Estimates for ideal, clean interfaces

{"compound": "I4/mmm Ba4As2O(001) on R-3m Bi2GeTe4(0001)", "method": "ML-r2SCAN+rVV10", "interface separation energy [J/m^2]": 0.53}